Surrogate-model predictions

1. monoclinic HfO2 [P21/c], complex of an interstitial Cr atom and N substituting for O at nearest-neighbour separation: ML-predicted HSE06 (remark: shallow levels aren't counted) (+5/+3) level measured from the valence band maximum 0.76 eV
2. Hf0.5Zr0.5O2 in hafnia's polar orthorhombic form, with Hf and Zr in alternate (001) planes, Ca_Hf-Ge_Hf complex: ML-predicted HSE06 (remark: shallow levels aren't counted) transition level above valence band (0/-2) 1.39 eV
3. 4H-SiC, Mg_Si-Si_C complex: ML-HSE06 (remark: shallow levels aren't counted) +3/+2 thermodynamic level (from VBM) 0.17 eV
4. theta-Al2O3, sulfur on the oxygen site next to strontium in place of one aluminum atom: estimated HSE06 (remark: shallow levels aren't counted) transition level for 0/-1 relative to the VBM 2.3 eV